Approximate values from a learned model:

ML-r2SCAN shifted to the HSE06 gap predicts that Ag₂FeBr₁₁ (Ibam) has an onset of direct absorption at 10 per μm of 1.87 eV.